Estimates from a network trained on simulations for real and hypothetical materials (not first-principles results)

| Compound | Functional | Remark | Electron barrier height [eV] |
|---|---|---|---|
| a-Si₀.₆Nd₀.₄O₁.₈/GaN | ML-r²SCAN with hybrid band edges | a learned potential made the glass; this method failed a lab check; 4f levels left out | 3.0 |
| a-Ge₀.₈Si₀.₂O₂/4H-SiC | ML-r²SCAN with hybrid band edges | a learned potential made the glass; this method failed a lab check | 0.5 |
| a-CaO/4H-SiC | ML-r²SCAN with hybrid band edges | a learned potential made the glass; this method failed a lab check | -0.6 |
| a-La₀.₆Ta₀.₄O₁.₆₃N₀.₁₈/1L MoTe₂ | ML-r²SCAN with hybrid band edges | a learned potential made the glass; this method failed a lab check | 2.4 |
| a-Y₀.₆Si₀.₄O₁.₇/1L WSe₂ | ML-r²SCAN with hybrid band edges | a learned potential made the glass; this method failed a lab check | 2.3 |
| a-La₀.₉Nb₀.₁O₁.₆/GaN | ML-r²SCAN with hybrid band edges | a learned potential made the glass; this method failed a lab check | 1.8 |
| a-Hf₀.₉Si₀.₁O₁.₄₅N₀.₃₆/1L WSe₂ | ML-r²SCAN with hybrid band edges | a learned potential made the glass; this method failed a lab check | 1.4 |
| a-Mg₀.₇Sc₀.₃O₁.₁₅/1L MoSe₂ | ML-r²SCAN with hybrid band edges | a learned potential made the glass; this method failed a lab check | 2.8 |
| amorphous Lu2O3 on AlGaAs2 | ML-r²SCAN with hybrid band edges | a learned potential made the glass; this method failed a lab check | 1.1 |
| a-P₀.₈Sc₀.₂O₂.₃/4H-SiC | ML-r²SCAN with hybrid band edges | a learned potential made the glass; this method failed a lab check | 4.2 |
| a-Sc₀.₅Ti₀.₅O₁.₂₇N₀.₃₂/4H-SiC | ML-r²SCAN with hybrid band edges | a learned potential made the glass; this method failed a lab check | -0.5 |
| amorphous Al0.8Be0.2O1.4 on SiGe3 | ML-r²SCAN with hybrid band edges | a learned potential made the glass; this method failed a lab check | 2.6 |
| a-TaO₁.₅₂N₀.₆₅/Si | ML-r²SCAN with hybrid band edges | a learned potential made the glass; this method failed a lab check | 0.2 |
| amorphous Ti0.6Sr0.4O1.6 on Ga2AsSb | ML-r²SCAN with hybrid band edges | a learned potential made the glass; this method failed a lab check | 1.9 |
| amorphous Al0.5Dy0.5O1.09N0.27 on InGaSb2 | ML-r²SCAN with hybrid band edges | a learned potential made the glass; this method failed a lab check; 4f levels left out | 2.6 |
| a-Zr₀.₆Sc₀.₄O₁.₈/1L MoSe₂ | ML-r²SCAN with hybrid band edges | a learned potential made the glass; this method failed a lab check | 1.8 |
| amorphous Si2Nb2O9 on GaAs | ML-r²SCAN with hybrid band edges | a learned potential made the glass; this method failed a lab check | 1.1 |
| a-Al₀.₈Sr₀.₂O₁.₄/1L MoTe₂ | ML-r²SCAN with hybrid band edges | a learned potential made the glass; this method failed a lab check | 2.2 |
| a-Ti₀.₈Hf₀.₂O₂/InP | ML-r²SCAN with hybrid band edges | a learned potential made the glass; this method failed a lab check | 1.4 |
| a-GeO₀.₄₄N₁.₀₄/SiGe₃ | ML-r²SCAN with hybrid band edges | a learned potential made the glass; this method failed a lab check | 0.7 |
| a-Sn₀.₉Hf₀.₁O₁.₂₂N₀.₅₂/Ge | ML-r²SCAN with hybrid band edges | a learned potential made the glass; this method failed a lab check | 0.0 |
| a-Be₀.₉Si₀.₁O₁.₁/Si | ML-r²SCAN with hybrid band edges | a learned potential made the glass; this method failed a lab check | 2.7 |
| a-Ho₀.₇Ti₀.₃O₁.₂N₀.₃/4H-SiC | ML-r²SCAN with hybrid band edges | a learned potential made the glass; this method failed a lab check; 4f levels left out | -0.2 |
| a-Lu₀.₈Mg₀.₂O₁.₂N₀.₁₃/GaN | ML-r²SCAN with hybrid band edges | a learned potential made the glass; this method failed a lab check | 1.2 |